Learned estimates of DFT results:

With ML-HSE06 hybrid DFT, we obtain for Mo$_{2}$NdLiO$_{8}$ [P4/nnc] (remark: 4f levels left out) a predicted VBM–CBM gap of 4.9 eV.